We note that HoTiCo has an ML-estimated elastic constant C11 of 139 GPa. We note that KRb4Gd2AgSe6 has an ML-estimated band gap of 2.0 eV. We note that Ba2ErCr2MoO10 has an ML-estimated compression modulus of 110 GPa. We note that Ni2C2 has an ML-estimated compression modulus of 210 GPa. We note that MgFe3SnP5 has an ML-estimated band gap of 0.27 eV. We note that P-3m1 Rh0.1Ir0.9Te1.8 has an ML-estimated lattice constant a of 3.72 Å. We note that Ba3Ag4P2Se10 has an ML-estimated band gap of 2.1 eV. We note that LiNiAg has an ML-estimated thermal conductivity λ of 57 W/mK. We note that Na6PS5Cl has an ML-estimated band gap of 3.9 eV. We note that Tl3Sn has an ML-estimated temperature of fusion of 478 K. We note that AsAg7O6 has an ML-estimated formation enthalpy of -0.54 eV/atom. We note that Al3NiB3Se10 has an ML-estimated thermal expansion coefficient of 10.8 10⁻⁶/K. We note that P4/mmm YIn2O4Cl has an ML-estimated lattice constant a of 4.10 Å. We note that K4N23 has an ML-estimated compression modulus of 22.0 GPa. We note that Na2W2S7 has an ML-estimated temperature of fusion of 793 K. We note that Ti0.8178V0.0522La0.194Al0.936 has an ML-estimated indentation hardness of 7.8 GPa.